crystal	functional	remark	predicted Tauc gap energy E_T [eV]
amorphous SiBOxNy (Si:B = 88:12, O:N = 8:92)	ML-r2SCAN with HSE06's shift	a learned potential made the glass; this method failed a lab check	4.47